Rough figures, taken from calculations and perturbed at random

Calculations on F on O's site next to Nb on Hf's site in monoclinic HfO2 [P21/c] with approximate HSE06 (remark: some electrons of F_O–Nb_Hf(-3) may be the host's own) yield a binding energy (positive if they attract) (F_O(-1) + Nb_Hf(-1) + e⁻ → F_O–Nb_Hf(-3)) of 0.74 eV.
Calculations on B on C's site next to a vacancy of C in 3C-SiC [F-43m] with approximate HSE06 yield a binding energy (positive if they attract) (B_C(-1) + v_C(+1) → B_C–v_C(0)) of 0.93 eV.